{"formula": "Li6Zn3Pt3O4N4F4", "sg": "No. 82", "case": "temperature: 300", "xc": "ML-r2SCAN meta-GGA", "isotopically pure average lattice thermal conductivity at 300 K (r2SCAN, BTE) [W/m·K]": 9.0}
{"formula": "GaPa4S3", "sg": "Pm-3m", "xc": "ML-HSE06 hybrid DFT", "predicted E_gap [eV]": 0.00}
{"formula": "Sr2Cr4CoNi5As4", "sg": "No. 123", "xc": "ML-r2SCAN meta-GGA", "electron-phonon resistivity at 300 K [uOhm cm]": 78}
{"formula": "La3Pd2In9", "sg": "No. 71", "xc": "ML-r2SCAN meta-GGA", "bulk elastic modulus [GPa]": 68}